However they are worded, all statements below give machine-learned estimates of the named method's results, not calculations or measurements. Some random noise has been added.

Turning to HfSiO4 (I41/amd) containing Al at an interstitial site and interstitial Au as nearest neighbours, the ML-predicted HSE06 binding energy (energy released when two neutral defects form a neutral pair) amounts to about 3.2 eV.
According to ML-predicted r2SCAN+rVV10, the separation energy per unit area (after relaxation, impurity kept on the side that minimizes the energy) for Re(0001) in contact with monoclinic tungsten trioxide-type WO3(010) across an interface containing 0.88 ML of B (remark: this method failed a lab check: a work of adhesion's change between two substrates) equals 0.8 J/m².
At the ML-predicted HSE06 level, the interstitial trapping energy (energy before capture minus energy after, neutral charge states throughout) for the Pd_i defect trapped by the vacancy-dopant cluster MgV in silicon is about 2.86 eV.
The ML-predicted r2SCAN+rVV10 value of the relaxed work of adhesion for the Au(001)/rock salt-type TiN(001) stack with 1.0e15 B atoms per square centimetre between the layers (remark: this method has passed no lab check, and failed one on pairs that react) is about 2.0 J/m².
If ML-predicted HSE06 is used for a dopant-vacancy complex of composition BeSeV in silicon (remark: all defects neutral), the resulting total vacancy-dopant binding energy is about 4.35 eV.
The ML-predicted r2SCAN relaxed film-substrate work of separation for Y(0001) bonded to Ta2C(01-11) (anti-CdI2 structure) with Al at a dose of 5.7e14 cm^-2 in between (remark: not checked against measurements) is 2.9 J/m².
Question: For GaAs containing Sr occupying one Ga site and a single Cu interstitial as nearest neighbours, what is the neutral binding energy (referenced to the two isolated neutral defects, positive if pairing is favoured) in ML-predicted HSE06? Answer: 2.48 eV.
The pair binding energy for the Ge monovacancy paired with the vanadium interstitial at nearest-neighbour distance in SiGe, ordered as zinc blende (the real alloy is random) (remark: all defects neutral), according to ML-predicted HSE06, is 2.9 eV.
The ML-predicted r2SCAN segregation energy per atom (most stable interface position minus a position inside the semiconductor) for an extra Mn atom between lattice sites at the interface of Gd3Si5 on Ge(111) (remark: an idealized interface) is -3.40 eV.
The entry for Fe2P-type Pd2Si(11-21) covered first with 3.8 O atoms per square nanometre and then with Os(0001) (remark: not checked against measurements) records the ML-predicted r2SCAN work of adhesion (energy per area to part the interface into relaxed surfaces, leaving the impurity where the energy is lower) as about 2.4 J/m2.
With ML-predicted r2SCAN, the relaxed film-substrate work of separation for β-NaFeO2-type LiGaO2(010) covered first with Cl at a coverage of 1/2 ML and then with Rh(111) (remark: not checked against measurements) is 0.34 J/m².
